| Formula | Symmetry | Case | Functional | Remark | Result |
|---|---|---|---|---|---|
| hexagonal SnCu$_3$ | P6$_3$/mmc | (10-10) slab | ML-RPBE | - | E$_{ads}$(H) from RPBE -0.14 eV |
| Rb2MoO4 | C2/m | N on O's site | ML-HSE06 | further charges may be stable | E(0/-) - E$_{VBM}$ 2.95 eV |
| orthorhombic Ag$_2$IrLa$_5$ | Pbam | (100) slab | ML-r²SCAN+rVV10 | - | work function 2.78 eV |
| non-crystalline Ag$_{20}$Te$_{76}$O$_4$ (at.%) | - | - | ML-r²SCAN+rVV10 | a learned potential made the glass | mass density 6.48 g/cc |